According to ML-DFT-r2SCAN, La3NdV4S16 (space group C2) has a m_e* of 3.4 m₀.
At the ML-r²SCAN+rVV10 level, RaLaSiO2N2H (space group Pnma) shows a m_e* of 1.23 m₀.
At the ML-HSE06 with spin-orbit coupling where it matters, over all directions level, TaHO2 (space group R3m) shows a m_e* of 0.92 m₀.
At the ML-HSE06 with spin-orbit coupling where it matters, over all directions level, RaZnO2 (space group P3121) shows a m_e* of 0.33 m₀.
According to ML-r²SCAN+rVV10, K2CaPaSe4 (space group P2/m) has a m_e* of 5.5 m₀.
At the ML-DFT-r2SCAN level, K2NaTlSi2F12 (space group P21/c) shows a m_e* of 1.85 m₀.
At the ML-r²SCAN+U level, C3H8CoN2O6 (space group I41/a) shows a m_e* of 24.3 m₀.
According to ML-DFT-r2SCAN, Ag2TiS3O12 (space group C2) has a m_e* of 8.7 m₀.
At the ML-r²SCAN+rVV10 level, C16H13Br4N (space group P21) shows a m_e* of 5.6 m₀.
According to ML-r²SCAN+rVV10, RbBiSe2 (space group P-4) has a m_e* of 0.46 m₀.
According to ML-DFT-r2SCAN, Mn3ZnGa8S12O4 (space group Pnma) has a m_e* of 0.39 m₀.
According to ML-DFT-r2SCAN, Sr2La6Cu3TiO16 (space group Cmmm) has a m_e* of 2.46 m₀.
At the ML-r²SCAN+rVV10 level, GaInCl6 (space group C2) shows a m_e* of 0.90 m₀.
At the ML-r²SCAN+rVV10 level, magnesium hexafluoroantimonate (space group P-1) shows a m_e* of 0.80 m₀.
At the ML-DFT-r2SCAN level, K2TlF5 (space group Pnma) shows a m_e* of 0.83 m₀.
According to ML-DFT-r2SCAN, Cu2Ca(PO4)2 (space group C2) has a m_e* of 17.4 m₀.
According to ML-r²SCAN+rVV10, TlAuCl3 (space group Cm) has a m_e* of 1.03 m₀.
According to ML-r²SCAN+U, Al2V7Ni8O33 (space group Pc) has a m_e* of 7.1 m₀.
According to ML-DFT-r2SCAN, Ca2Mn2BeCd3O8 (space group P-1) has a m_e* of 0.35 m₀.
At the ML-DFT-r2SCAN level, ZrSn3O8 (space group P2/c) shows a m_e* of 0.33 m₀.
According to ML-r²SCAN+rVV10, K3Sr2USe6 (space group C2/m) has a m_e* of 7.7 m₀.
According to ML-r²SCAN+rVV10, K2Cu(C5O5)2·6H2O (space group P-1) has a m_e* of 14.6 m₀.
At the ML-r²SCAN+rVV10 level, Bi(BH4)4 (space group Cmcm) shows a m_e* of 1.13 m₀.
At the ML-r²SCAN+rVV10 level, RbAs4O6At (space group P6/mmm) shows a m_e* of 0.44 m₀.
At the ML-r²SCAN+rVV10 level, AcPaO4 (space group P4/mmm) shows a m_e* of 2.34 m₀.
According to ML-DFT-r2SCAN, CsTlCuF6 (space group Imma) has a m_e* of 1.29 m₀.
At the ML-DFT-r2SCAN level, NaBa2Cu3O6 (space group P21) shows a m_e* of 3.4 m₀.
At the ML-r²SCAN+U level, Cs2MgCrO6 (space group C2/m) shows a m_e* of 14.0 m₀.
According to ML-r²SCAN+rVV10, C10H19NO (space group P21) has a m_e* of 3.9 m₀.
According to ML-r²SCAN+U, Mn4Tl2OF9 (space group I4mm) has a m_e* of 0.99 m₀.
According to ML-DFT-r2SCAN, La4PdOS6 (space group Cm) has a m_e* of 1.31 m₀.
At the ML-r²SCAN+rVV10 level, Rb3Na2HfCl8F4 (space group Cmc21) shows a m_e* of 13.2 m₀.